Output of a DFT surrogate

orthorhombic Cs2MnMoO6 (Pbam, no. 55) was studied in ML-r²SCAN+U, where its spacing of the two lowest conduction bands in the spin channel of the CBM equals 0.01 eV.
Within ML-r²SCAN+rVV10, monoclinic Rb2SrCeSe4 (P2/m, no. 10) is found to have a spacing of the two lowest conduction bands in the spin channel of the CBM of 0.00 eV.
Within ML-r²SCAN+U, monoclinic Ni(BF4)2 (C2/c, no. 15) is found to have a spacing of the two lowest conduction bands in the spin channel of the CBM of 0.00 eV.
Within ML-r²SCAN+rVV10, rhombohedral Er3ScCr2I18 (R-3, no. 148) is found to have a spacing of the two lowest conduction bands in the spin channel of the CBM of 0.01 eV.
Ba5Cu3O12Cl (P63/m) was studied in ML-r²SCAN+U, where its spacing of the two lowest conduction bands in the spin channel of the CBM equals 0.01 eV.
cubic RbCeReH6 (F-43m, no. 216) was studied in ML-DFT (r2SCAN), where its spacing of the two lowest conduction bands in the spin channel of the CBM equals 0.04 eV.
cubic Na2FeNpO6 (Fm-3m, no. 225) was studied in ML-r²SCAN+U, where its spacing of the two lowest conduction bands in the spin channel of the CBM equals 0.02 eV.
trigonal LiBaMoF6 (P312, no. 149) was studied in ML-r²SCAN+U, where its spacing of the two lowest conduction bands in the spin channel of the CBM equals 0.89 eV.
Within ML-r²SCAN+rVV10, monoclinic InNpSe2Cl (P21/m, no. 11) is found to have a spacing of the two lowest conduction bands in the spin channel of the CBM of 0.00 eV.
triclinic Ag2CuMnO4 (P-1, no. 2) was studied in ML-r²SCAN+U, where its spacing of the two lowest conduction bands in the spin channel of the CBM equals 0.40 eV.
Within ML-r²SCAN+U, TlMoF6 (Immm) is found to have a spacing of the two lowest conduction bands in the spin channel of the CBM of 0.03 eV.
KCrAs2Se6S (C2) was studied in ML-r²SCAN+rVV10, where its spacing of the two lowest conduction bands in the spin channel of the CBM equals 0.09 eV.
Ag2NiFeF7 (Imma) was studied in ML-r²SCAN+U, where its spacing of the two lowest conduction bands in the spin channel of the CBM equals 0.01 eV.
Within ML-r²SCAN+rVV10, Cs3Y2PuSe6 (C2/m) is found to have a spacing of the two lowest conduction bands in the spin channel of the CBM of 0.01 eV.
tetragonal Rb2PuN4 (I4/mmm, no. 139) was studied in ML-DFT (r2SCAN), where its spacing of the two lowest conduction bands in the spin channel of the CBM equals 0.06 eV.
Within ML-DFT (r2SCAN), MgFeSnTeO3 (P1) is found to have a spacing of the two lowest conduction bands in the spin channel of the CBM of 0.51 eV.